ML-r2SCAN+rVV10 with HSE06 band edges predicts that Zr(0001)/wolframite-type MgWO4(010) has an electron Schottky barrier of 0.55 eV.
ML-r2SCAN+rVV10 with HSE06 band edges gives Ir(111)/rock salt-type NaCl(001) an electron Schottky barrier of 3.63 eV.
ML-r2SCAN+rVV10 with HSE06 band edges predicts that Sn(100)/ZrO2(001) (baddeleyite type) has an electron Schottky barrier of 1.15 eV.
ML-r2SCAN+rVV10 with HSE06 band edges predicts that In(101)/antifluorite-type Na2O(111) has an electron Schottky barrier of 1.45 eV.
ML-r2SCAN+rVV10 with HSE06 band edges gives Cr(110)/rock salt-type KBr(110) an electron Schottky barrier of 1.34 eV.
ML-r2SCAN+rVV10 with HSE06 band edges predicts that Ru(0001)/lithiophosphate-type Li3PO4(010) has an electron Schottky barrier of 4.16 eV.
ML-r2SCAN+rVV10 with HSE06 band edges predicts that Ce(111)/baryte-type BaSO4(001) has an electron Schottky barrier of 2.37 eV.
ML-r2SCAN+rVV10 with HSE06 band edges predicts that CuPd(110)/scheelite-type CaWO4(001) has an electron Schottky barrier of 1.49 eV.